Machine-learning estimates, not calculations

[surrogate r²SCAN+rVV10] P-6m2 WC(10-10) on Pa-3 RuS2(100) (remark: this method failed a lab check: work of separation): work of separation = 2.35 J/m²